Output of a DFT surrogate for known or invented materials

With ML-r2SCAN+rVV10 with HSE06 band edges, we obtain for a Ca4P2O (001) [I4/mmm]/CsPbF3 (100) [Pm-3m] heterostructure a valence offset (film less substrate) of 1.45 eV.

Calculations on amorphous Ge0.07Si0.04Te0.57Se0.32 with ML-r2SCAN+rVV10 (remark: a learned potential made the glass) yield a Young's modulus of 17.0 GPa.

With ML-HSE06 + spin-orbit coupling, we obtain for an InP/In0.1875Al0.625Ga0.1875As0.375Sb0.625 heterostructure, (001) orientation, at the in-plane lattice constant of InP (remark: this method failed a lab check) an electron barrier from the first layer into the second of 0.72 eV.

Calculations on Cl_F in BaSF [C2/m] (in the growth limit that most favours this defect) with ML-r2SCAN with HSE06 band edges (remark: further charges may be stable) yield a formation energy with Fermi level in mid gap of 1.28 eV.

Calculations on Ra6NaV3O12F4 [P1] with ML-r2SCAN yield a predicted band gap of 4.01 eV.

Calculations on O vacancy diffusion in Zr3SnO8 [P2] (ion charge: -2, path: the easiest) with ML-HSE06 on a learned potential's paths yield a migration barrier of 1.04 eV.

With ML-r2SCAN, we obtain for Pt with Pb in solid solution (800 K) a free energy of segregation to grain boundaries of -0.55 eV.

Calculations on the (100) surface plane of GdBiFe2O6 [P21/m] with an ML model of the study of adsorption in HSE06 (starting from r2SCAN's structures) yield an adsorption energy of H by HSE06 of -0.64 eV.

With ML-r2SCAN, we obtain for RhGeRuO6 [P42nm] a mean linear thermal expansion at 300 K of 4.4 ppm/K.

Calculations on Al_Te in ScTe2 [C2/m] (in the growth limit that most favours this defect) with ML-r2SCAN with HSE06 band edges (remark: further charges may be stable) yield a formation energy with Fermi level in mid gap of 2.49 eV.

Calculations on MgAl3B8 [P6/mmm] with ML-r2SCAN yield a predicted band gap of 0.00 eV.

With ML-r2SCAN+rVV10 with HSE06 band edges, we obtain for As_S in ReMoS4 [Cmm2] (in the growth limit that most favours this defect) (remark: further charges may be stable) a formation energy with Fermi level in mid gap of 0.48 eV.